Estimated by a model fitted to DFT

## rutile-type ruthenium dioxide (110)/tetragonal CoGa3 (001) junction
ML-r2SCAN+rVV10 results
work of separation: 2.33 J/m²

## cubic PtAl (111)/hexagonal InGaO3 (0001) junction
ML-r2SCAN+rVV10 results
remark: this method failed a lab check: work of separation
work of separation: 2.46 J/m²

## B2 PrCd (110)/cubic hafnium nitride (100) junction
ML-r2SCAN+rVV10 results
work of separation: 1.9 J/m²

## trigonal CaZn2As2 (0001)/rhombohedral aluminum fluoride (01-12) junction
ML-r2SCAN+rVV10 results
work of separation: 0.32 J/m²